Compound & Space group & Case & Theory & Result \\
\hline
Mo$_{3}$CrSi$_{8}$ & P4/mmm & - & ML-r2SCAN & electronic density of states at the Fermi level N(E$_{F}$) 0.14 per eV per atom \\
Ba$_{4}$Rh$_{3}$Mg & Pmm2 & - & ML-r2SCAN & reflectance at a wavelength of 450 nm 49 % \\
SrHg$_{2}$In$_{2}$ & I4/mmm & - & ML-r2SCAN & ε$_{2}$^inter(0.75 eV) 19 \\
ZrTiMoPt & P4mm & - & ML-r2SCAN & cohesive energy of the solid 6.0 eV atom⁻¹ \\
Sr$_{2}$Nb$_{2}$O$_{7}$ (010) [Cmc2$_{1}$]/AlAsO$_{4}$ (01$\bar{1}$2) [P3$_{1}$21], lattice match 2 & - & - & ML-r2SCAN+rVV10 with HSE06 band edges & conduction band lineup (Sr$_{2}$Nb$_{2}$O$_{7}$ measured from AlAsO$_{4}$) -1.6 eV \\
Ti$_{2}$FeSn$_{2}$ & P$\bar{3}$m1 & - & ML-r2SCAN & volume scaling exponent of the magnetic moment 1.9 \\
Rb$_{2}$Ca$_{2}$Ge$_{2}$O$_{7}$ & P$\bar{3}$1m & - & ML-r2SCAN & elastic modulus 113 GPa \\
LaBiO$_{4}$ & Pm & - & ML-r2SCAN & upper limit of the phonon spectrum 640 cm⁻¹ \\
Ni$_{9}$Ge$_{2}$Sb & P4/mmm & - & ML-r2SCAN & C$_{abs}$/V of a small sphere in water (400–700 nm) 18 μm²/μm³ \\
BaLa$_{2}$S$_{4}$ & I$\bar{4}$2d & at 300 K & ML-r2SCAN+rVV10 & specific-heat-weighted anharmonic phonon linewidth in percent of frequency 2.1 \\
SrPd6Al4 & P63/mmc & - & ML-r2SCAN & sound velocity v$_{T}$ (shear mode) 2.6 km s⁻¹ \\
SrYIn$_{5}$Ni$_{2}$Bi$_{5}$ & R$\bar{3}$m & - & ML-r2SCAN & electrical resistivity times electron MFP 30 ×10⁻¹⁶ Ω m² \\
Nb$_{2}$CuZn$_{3}$ & P6$_{3}$/mmc & - & ML-r2SCAN & single-crystal elastic constant C13 104 GPa \\
Ba$_{2}$As$_{2}$O$_{5}$ & P2$_{1}$/c & at 300 K & ML-r2SCAN & specific-heat-weighted anharmonic phonon linewidth in percent of frequency 5.6 \\
LaNb$_{3}$O$_{6}$ (0001) & P$\bar{6}$2m & from the bulk band edges & ML-HSE06 & electron affinity 0.5 eV \\
HfZrOs$_{2}$Sb$_{2}$ & P$\bar{4}$m2 & - & ML-r2SCAN & resistivity × MFP along the best axis 18 ×10⁻¹⁶ Ω m² \\
LiPb$_{2}$NiO$_{6}$ & P1 & - & ML-r2SCAN & energy of zero-point lattice vibrations 61 meV atom⁻¹ \\
YSb$_{3}$O$_{6}$ & P2/c & - & ML-r2SCAN+U & magnetic moment 0.00 μ_B/atom \\
Cu$_{2}$ZnSiTe$_{4}$ (110) [I$\bar{4}$2m]/GeAsSe (001) [Pnna], lattice match 2 & - & - & ML-r2SCAN+rVV10 & closest atomic contact across the interface 2.4 angstrom \\
LaYO$_{3}$ (110) [Pnma]/MgAl$_{2}$C$_{2}$ (10$\bar{1}$1) [P$\bar{3}$m1] & - & - & ML-r2SCAN+rVV10 & dipole potential step across the interface -1.9 eV \\
La$_{3}$NiAlS$_{7}$ & P6$_{3}$ & at 300 K & ML-r2SCAN & polycrystalline lattice thermal conductivity (100 nm grain size) 1.2 W m-1 K-1 \\
Ca3Ta3Nb3Ir4C2 & I-4m2 & - & ML-r2SCAN & electronic density of states at the Fermi level N(E$_{F}$) 0.51 per eV per atom \\
Sr$_{3}$MoZr$_{2}$N$_{6}$ & C2/m & - & ML-r2SCAN & single-crystal elastic constant C33 315 GPa \\
PtAuP2 & Pmm2 & - & ML-r2SCAN & formation energy per atom including spin-orbit coupling -0.2 eV atom⁻¹ \\